Machine-learning estimates, not calculations

According to ML-predicted HSE06, the 1NN complex of the Mn_In substitutional defect with the I-on-O substitution in cubic In2O3 (remark: shallow levels aren't counted) has a ε(+2/+1) above the valence band maximum of 0.92 eV.

According to surrogate HSE06, the Ca_Hf-Co_i pair in polar orthorhombic HfO2 (remark: shallow levels aren't counted) has a ε(+2/+1) referenced to the valence band edge of 0.48 eV.

At the surrogate HSE06 level, the F_P-Be_i complex in zinc-blende InP (remark: shallow levels aren't counted) shows a transition level above valence band (+1/0) of 1.19 eV.

According to ML-predicted HSE06, C on O's site next to interstitial Li in α-quartz SiO2 [P3221] (remark: shallow levels aren't counted) has a location of ε(+3/+2) above the valence band edge of 1.06 eV.

At the ML-HSE06 level, the nearest-neighbour pair of the Ba-on-Be substitution and a vacancy left by a missing O atom in wurtzite BeO [P63mc] (remark: shallow levels aren't counted) shows a -2/-4 charge-state transition energy above the VBM of 9.05 eV.

According to ML-estimated HSE06, N replacing a S atom beside In replacing a W atom in bulk 2H-WS2 (remark: shallow levels aren't counted) has a ε(-2/-3) above the valence band maximum of 1.21 eV.

At the ML-HSE06 level, a nearest-neighbor pair of Ge at a Si site and substitutional Be on the Si sublattice in 3C-SiC (remark: shallow levels aren't counted) shows a 0/-1 level, VBM-referenced of 0.42 eV.

At the ML-estimated HSE06 level, the Zn_Zr substitutional defect paired with one Ga atom in place of a host Zr atom at nearest-neighbour distance in monoclinic ZrO2 (remark: shallow levels aren't counted) shows a location of ε(0/-1) above the valence band edge of 1 eV.

According to surrogate HSE06, C on O's site next to interstitial Li in ceria (CeO2) [Fm-3m] (remark: shallow levels aren't counted) has a (+3/+1) level measured from the valence band maximum of 2.2 eV.

At the surrogate HSE06 level, the nearest-neighbour pair of W occupying one Al site and Zr occupying one Al site in 2H-AlN (remark: shallow levels aren't counted) shows a transition level for +1/0 relative to the VBM of 3.99 eV.

At the surrogate HSE06 level, a complex of Ta on the Al site and a Fe_i interstitial in α-Al2O3 (remark: shallow levels aren't counted) shows a -1/-2 level, VBM-referenced of 7.4 eV.

According to ML-HSE06, the nearest-neighbour pair of a vacancy on the La sublattice and Sc on the La sublattice in A-La2O3 (remark: shallow levels aren't counted) has a position of the -1/-3 level above the VBM of 1.72 eV.

At the ML-estimated HSE06 level, the W_Ga-V_Ga complex in monoclinic Ga2O3 (remark: shallow levels aren't counted) shows a ε(+1/0) − E_V of 1.28 eV.

According to surrogate HSE06, the Ag_Ti-Lu_Sr complex in tetragonal SrTiO3 [I4/mcm] (remark: shallow levels aren't counted) has a thermodynamic +2/+1 level above the valence band of 0.39 eV.

According to ML-estimated HSE06, the 1NN complex of one P atom in place of a host La atom with the F interstitial in rhombohedral LaAlO3 (remark: shallow levels aren't counted) has a transition level above valence band (-3/-4) of 5.28 eV.

According to ML-estimated HSE06, an Ag_Ga substitution next to Be at a Ga site in alpha-GaN (remark: shallow levels aren't counted) has a transition level above valence band (+1/0) of 0.2 eV.

At the surrogate HSE06 level, the 1NN complex of the Bi_Ge substitutional defect with interstitial Li in germanium (remark: shallow levels aren't counted) shows a location of ε(+2/0) above the valence band edge of 0.58 eV.

At the ML-predicted HSE06 level, C on O's site next to La on Y's site in bixbyite Y2O3 (remark: shallow levels aren't counted) shows a position of the +6/+4 level above the VBM of 2.11 eV.

At the estimated HSE06 level, the Mg_Ge substitutional defect directly beside Cl occupying one O site in rutile GeO2 (remark: shallow levels aren't counted) shows a thermodynamic charge transition level (0/-1) from the valence band of 0.86 eV.

At the estimated HSE06 level, the nearest-neighbour pair of Sn at a site normally held by Si and Zn on the Si sublattice in β-Si3N4 (remark: shallow levels aren't counted) shows a -2/-4 charge-state transition energy above the VBM of 4.99 eV.

According to ML-predicted HSE06, interstitial F next to interstitial vanadium (V, which isn't a vacancy) in diamond cubic Si [Fd-3m] (remark: shallow levels aren't counted) has a (+1/0) donor level above the valence band of 0.67 eV.

According to estimated HSE06, the Br_Ge-Lu_Si pair in SiGe, ordered as zinc blende (the real alloy is random) (remark: shallow levels aren't counted) has a +2/+1 thermodynamic level (from VBM) of 0.59 eV.

At the ML-predicted HSE06 level, the As_Ga-Be_Ga pair in zinc-blende GaSb (remark: shallow levels aren't counted) shows a position of the +1/0 level above the VBM of 0.44 eV.

According to ML-estimated HSE06, the B_Ga-Zr_Ga pair in zinc-blende GaP (remark: shallow levels aren't counted) has a transition level for 0/-1 relative to the VBM of 2.1 eV.

At the ML-HSE06 level, a Li_i interstitial beside Ba on the B site in h-BN (remark: shallow levels aren't counted) shows a ε(+2/+1) above the valence band maximum of 0.4 eV.

According to ML-estimated HSE06, Ti on Zn's site next to interstitial H in zinc-blende ZnTe (remark: shallow levels aren't counted) has a transition level above valence band (+2/+1) of 0.19 eV.

According to ML-predicted HSE06, the F_O substitutional defect in the first coordination shell of the As-on-O substitution in rutile TiO2 (remark: shallow levels aren't counted) has a +4/+2 thermodynamic level (from VBM) of 1.78 eV.

At the ML-predicted HSE06 level, a nearest-neighbor pair of S replacing an O atom and a Ca_Zn substitution in wurtzite ZnO (remark: shallow levels aren't counted) shows a ε(+2/0) above the valence band maximum of 0.27 eV.

According to surrogate HSE06, the nearest-neighbour pair of a single Mg atom replacing Zr and C on the O sublattice in zircon-type ZrSiO4 (remark: shallow levels aren't counted) has an energy of the -3/-4 transition above the valence band top of 4.71 eV.

According to ML-HSE06, a complex of Cd in place of one Ga atom and Mo replacing a Ga atom in zinc-blende GaAs (remark: shallow levels aren't counted) has a location of ε(0/-1) above the valence band edge of 1.02 eV.

At the ML-predicted HSE06 level, the V_Si-V_Si complex in hafnon, HfSiO4 (remark: shallow levels aren't counted) shows an energy of the -5/-8 transition above the valence band top of 3.84 eV.

According to ML-estimated HSE06, the nearest-neighbour configuration of Zr at a site normally held by Zn and the Ta-on-Zn substitution in crystalline InGaZnO4, with Ga and Zn ordered in rows (remark: shallow levels aren't counted) has a +5/+4 level relative to the VBM of 1.98 eV.